A fitted model's guesses for known or invented materials:

When the SiGe (Ge fraction 0.15625)–Al₀.₀₆₂₅Ga₀.₉₃₇₅P₀.₈₇₅Sb₀.₁₂₅ heterointerface, (001) orientation, at the in-plane lattice constant of Si₀.₅Ge₀.₅ is calculated with ML-HSE06 with spin–orbit coupling (remark: this method failed a lab check), the conduction-band edge of Al₀.₀₆₂₅Ga₀.₉₃₇₅P₀.₈₇₅Sb₀.₁₂₅ above that of Si₀.₈₄₃₇₅Ge₀.₁₅₆₂₅ is 0.53 eV. We ran ML-HSE06 with spin–orbit coupling on the InGaSb (In fraction 0.4375)–Al₀.₃₁₂₅Ga₀.₆₈₇₅As₀.₄₃₇₅Sb₀.₅₆₂₅ heterointerface, (110) orientation, at the in-plane lattice constant of GaAs (remark: this method failed a lab check) and found that its conduction-band edge of Al₀.₃₁₂₅Ga₀.₆₈₇₅As₀.₄₃₇₅Sb₀.₅₆₂₅ above that of In₀.₄₃₇₅Ga₀.₅₆₂₅Sb is 0.47 eV. When the In₀.₅₆₂₅Al₀.₄₃₇₅As₀.₇₅Sb₀.₂₅–GaAsP (P fraction 0.75) heterointerface, (001) orientation, at the in-plane lattice constant of InP is calculated with ML-HSE06 with spin–orbit coupling (remark: this method failed a lab check), the conduction-band edge of GaAs₀.₂₅P₀.₇₅ above that of In₀.₅₆₂₅Al₀.₄₃₇₅As₀.₇₅Sb₀.₂₅ is -0.09 eV. When the GaAsSb (Sb fraction 0.4375)–In₀.₁₈₇₅Ga₀.₈₁₂₅P₀.₅Sb₀.₅ heterointerface, (110) orientation, at the in-plane lattice constant of GaAs is calculated with ML-HSE06 with spin–orbit coupling (remark: this method failed a lab check), the conduction-band edge of In₀.₁₈₇₅Ga₀.₈₁₂₅P₀.₅Sb₀.₅ above that of GaAs₀.₅₆₂₅Sb₀.₄₃₇₅ is 0.04 eV. We ran ML-HSE06 with spin–orbit coupling on the InGaAs (In fraction 0.875)–InGaP (In fraction 0.9375) heterointerface, (001) orientation, at the in-plane lattice constant of AlP₀.₃₁₂₅Sb₀.₆₈₇₅ (remark: this method failed a lab check) and found that its conduction-band edge of In₀.₉₃₇₅Ga₀.₀₆₂₅P above that of In₀.₈₇₅Ga₀.₁₂₅As is 0.46 eV. When In0.4375Al0.5625As0.8125P0.1875/In0.375Ga0.625P on InP(001) is calculated with ML-HSE06 with spin–orbit coupling (remark: this method failed a lab check), the conduction-band edge of In₀.₃₇₅Ga₀.₆₂₅P above that of In₀.₄₃₇₅Al₀.₅₆₂₅As₀.₈₁₂₅P₀.₁₈₇₅ is -0.18 eV. We ran ML-HSE06 with spin–orbit coupling on GaP/GaAs0.5625Sb0.4375 on Si0.75Ge0.25(001) (remark: this method failed a lab check) and found that its conduction-band edge of GaAs₀.₅₆₂₅Sb₀.₄₃₇₅ above that of GaP is 0.06 eV. We ran ML-HSE06 with spin–orbit coupling on MgS/Si0.71875Ge0.1875Sn0.09375 on Si0.5Ge0.5(110) (remark: this method failed a lab check) and found that its conduction-band edge of Si₀.₇₁₈₇₅Ge₀.₁₈₇₅Sn₀.₀₉₃₇₅ above that of MgS is -0.64 eV.